orthorhombic Mn5Ni5AsPd12Cl (space group Cmmm) by ML-r2SCAN meta-GGA -> mean interband ε2 from 800 to 2500 nm 35.9
RuNdRhGe (space group Amm2) by ML-r2SCAN meta-GGA -> states at Fermi level 0.451 per eV per atom
LiSbMnF6 (space group P42nm) by ML-r²SCAN shifted to the HSE06 gap -> onset of direct absorption at 10 per μm 5.22 eV
orthorhombic Nd4InNiSn2 (space group Cmmm) by ML-r2SCAN meta-GGA -> interband ε2 (0.75 eV) 36.1
trigonal La3SbTe2 (space group P-3m1) by ML-r²SCAN+rVV10 -> interband ε2 (5 eV) 9.0
tetragonal Sr2Zn4SiFe3 (space group P-4m2) by ML-r2SCAN meta-GGA -> elastic constant (C66) 27.1 GPa
tetragonal Ti3Ir5B2 (space group P4/mbm) by ML-r2SCAN meta-GGA -> interband ε2 (1.5 eV) 20.1
monoclinic Pd2VAl (space group P2/m) by ML-r2SCAN meta-GGA -> magnetisation 0.002 T